{"formula": "AcPO4", "sg": "I41/amd", "case": "Se on O's site", "xc": "ML-r2SCAN with HSE06 band edges", "remark": "further charges may be stable", "transition level above valence band (0/-1) [eV]": 5.9}
{"formula": "C2H4N6O2", "sg": "C2/c", "case": "Co on H's site", "xc": "ML-HSE", "remark": "further charges may be stable", "transition level above valence band (0/-1) [eV]": 3.2}
{"formula": "Ti2Ir2BiAs", "sg": "Pm", "case": "Te on As's site", "xc": "ML-r2SCAN with HSE06 band edges", "remark": "further charges may be stable", "transition level above valence band (0/-1) [eV]": 1.3}
{"formula": "In2O3", "sg": "No. 62", "case": "magnesium at the indium position", "xc": "ML-r2SCAN with HSE06 band edges", "remark": "further charges may be stable", "transition level above valence band (0/-1) [eV]": 0.8}
{"formula": "MgVAsO6", "sg": "P-31c", "case": "N on O's site", "xc": "ML-r2SCAN with HSE06 band edges", "remark": "further charges may be stable", "transition level above valence band (0/-1) [eV]": 1.9}
{"formula": "Hf2N2S", "sg": "No. 71", "case": "chromium at the hafnium position", "xc": "ML-HSE", "remark": "further charges may be stable", "transition level above valence band (0/-1) [eV]": 0.7}
{"formula": "WS2", "sg": "No. 160", "case": "palladium at the sulfur position", "xc": "ML-HSE", "remark": "further charges may be stable", "transition level above valence band (0/-1) [eV]": 0.8}
{"formula": "Zr2N2S", "sg": "P-3m1", "case": "Al on Zr's site", "xc": "ML-r2SCAN with HSE06 band edges", "remark": "further charges may be stable", "transition level above valence band (0/-1) [eV]": 0.0}